Neural-network predictions for materials that may not exist (not simulated directly)

compound & symmetry & functional & static dielectric constant \\
\hline
LiO$_2$Ta & P6$_3$/mmc & ML-r²SCAN+U and HSE06 & 13 \\
ZnNiMnO4 & Imma & ML-r²SCAN and HSE06 & 11 \\
Ba$_3$Gd$_2$O$_{15}$Pb$_3$Si$_3$ & P-1 & ML-r²SCAN & 17 \\
Ni3HfO5 & R3 & ML-r²SCAN+U and HSE06 & 13 \\
ThIrSb & F-43m & ML-r²SCAN and r²SCAN+rVV10 & 26 \\
HoLa$_7$O$_{32}$V$_8$ & P1 & ML-r²SCAN & 16 \\
InTeI & R3m & ML-HSE06+D3 & 11 \\
BGa$_2$O$_{12}$P$_3$ & P6$_3$/m & ML-r²SCANh & 6.3 \\
O$_5$SiSr$_3$ & P4/ncc & ML-r²SCAN & 14 \\
Ba$_2$Nb$_2$O$_7$ & Cmc2$_1$ & ML-r²SCAN & 56 \\
Bi2ZrO5 & P2 & ML-r²SCAN and r²SCAN+rVV10 & 35 \\
ZnAl10O16 & R3m & ML-r²SCAN & 9 \\
Cu$_3$STe$_3$V & R3m & ML-r²SCAN and PBEsol+U & 11 \\
Ba8Mg4Ga18Te3O36 & I-43m & ML-r²SCAN & 11 \\
Bi$_2$FeMg$_2$O$_8$Sc & R3m & ML-HSE & 20 \\
SrCaBr2N2O12 & Pbam & ML-r²SCAN & 7 \\
O$_9$Sc$_2$Sr$_3$Te & P6$_3$mc & ML-r²SCAN & 21 \\
GeAs4Te7 & P-3m1 & ML-r²SCAN & 204 \\
Cu2(OH)3Br & Pnnm & ML-r²SCAN+rVV10 and HSE06 & 7 \\
Te$_3$Tl$_2$ & C2/c & ML-r²SCAN and r²SCAN+rVV10 & 63 \\
HfHg$_2$O$_{12}$Sr$_4$Zr$_2$ & P-1 & ML-r²SCAN & 33 \\
CaHf4Fe3W4O24 & P-1 & ML-r²SCAN & 25 \\
Na2VO2(OH) & Pnma & ML-r²SCAN & 9 \\
BF$_5$Ni & I-4 & ML-r²SCAN+U and HSE06 & 4.0 \\